Values estimated by a neural network for known or invented materials:

With ML-r²SCAN, we obtain for Ca2Pt2GeP (P-6m2) an elastic stiffness C33 of 94 GPa.